Rough figures, taken from calculations and perturbed at random.

Result for a Si–Si defect pair (Si_Hf–Si_Hf) in hafnon (hafnium(IV) silicate) (remark: some electrons of Si_Hf–Si_Hf(-4) may be the host's own; Si_Hf–Si_Hf(-4) may not be converged), approximate hybrid DFT (HSE06) level, metastable (3-/4-) transition level below the conduction band: about 0.4 eV.
Approximate hybrid DFT (HSE06) predicts the pair binding energy ((Li_Ga–Li_i)⁻ from Li_Ga²⁻ + Li_i⁺, energy cost of separating the pair) for a Li–Li defect pair (Li_i–Li_Ga) in β-gallium sesquioxide to be about 1.89 eV.
Note on the Cu Σ11(113) grain boundary with S at interstitial site 1: segregation energy per defect with approximate DFT (r2SCAN) is 0.06 eV.
Within the approximate DFT (r2SCAN) approximation, the ΔE relative to the closest pair (lowest found, q = +2, d = 5.67 Å) for Si on Ga's site next to Sn on Ga's site in zinc-blende GaAs (F-43m) takes the value about -0.1 eV.
Note on a H–Si defect pair (H_i–Si_Ge) in diamond-cubic germanium: pair binding energy (neutral pair from neutral constituents, energy cost of separating the pair) with approximate hybrid DFT (HSE06) is about -0.52 eV.
Method: approximate DFT (r2SCAN); property: activation energy of diffusion; structure: vanadium migration by the vacancy mechanism in Cu (Fm-3m, fcc, on Cu's site, paired with a vacancy of Cu); value: 1.93 eV.
